Machine-learning estimates

Within ML-HSE06, the (110) surface of ScAlV2O6 (P1) (from the bulk band edges) is found to have an ionization potential of 5.43 eV.

Fd-3m TiW(100) [bcc (100)] on Fm-3m CaO(100) was studied in ML-r²SCAN+rVV10 with HSE06 band edges (remark: this method failed a lab check), where its electron barrier equals 0.93 eV.

Sr2TiWO6 (P-1) was studied in ML-HSE06, where its electronic permittivity equals 6.97.

Within ML-r²SCAN+rVV10 with HSE06 band edges, hexagonal Co(0001)/hexagonal Li3P(0001) (remark: this method failed a lab check) is found to have an electron barrier of -0.09 eV.

Within ML-r²SCAN, Co15B16As (Cm, monoclinic) is found to have a bulk modulus of 280 GPa.

Within ML-r²SCAN, Sr3LaCu4O8 (Pmc21, orthorhombic) is found to have an electronic permittivity by r2SCAN of 6.14.

amorphous 72.6SiO2–18.5La2O3–8.9Ta2O5 (mol%) was studied in an ML model of a learned potential, where its density equals 4.29 g/cm³.

Within ML-r²SCAN, Nb2Sn2O7 (Fd-3m) (remark: without LO-TO splitting) is found to have a highest zone-center phonon of 777 cm-1.

Within ML-r²SCAN+rVV10, C32H30CoN2O10 (P-1) is found to have an electron effective mass of 7.1 m_e.

Be2PN3 (Cmc21) was studied in ML-r²SCAN, where its static dielectric constant equals 8.5.

amorphous Sb11Si7S82 was studied in an ML model of a learned potential, where its density equals 2.45 g/cm³.

amorphous 61.9Al2O3–30.5SiO2–7.6La2O3 (mol%) was studied in ML-r²SCAN+rVV10 (remark: a learned potential made the glass), where its density equals 3.39 g/cm³.